Q: What does ML-r2SCAN give for Ba₃IrIn₂ (C2/c)?
A: The Drude plasma energy ħΩ_p is 1.9 eV.

Q: What does ML-r2SCAN give for the (101) surface of ErBi2O4Br (P4/mmm) (from the bulk band edges) (remark: 4f levels left out)?
A: The ionization energy is 5.8 eV.

Q: What does ML-r2SCAN give for the (10-12) surface of Ti2AuC (P63/mmc)?
A: The E_surf is 1.9 J/m^2.

Task: estimate the ML-r2SCAN result for schreibersite (Fe₂NiP).
Answer: Drude plasma energy ħΩ_p 2.1 eV